Estimates, from a fitted model

Nominal ML-estimated resistivity of BaPt3: 38 μΩ-cm